HfB2 (10-11)/Ag3Sn (100) interface
functional: ML-r²SCAN+rVV10
remark: this method failed a lab check
interface separation energy: 2.2 J/m2

Pt (110)/Pd13Te3 (111) interface
functional: ML-r²SCAN+rVV10
remark: this method failed a lab check
interface separation energy: 3.7 J/m2

P4/mmm PdHg(110) on Ia-3 Y2O3(110)
functional: ML-r²SCAN+rVV10
remark: this method failed a lab check
interface separation energy: 1.0 J/m2

P63mc AlN(0001)B on R-3 Ba2BiSbO6(0001)
functional: ML-r²SCAN+rVV10
remark: this method failed a lab check
interface separation energy: 2.2 J/m2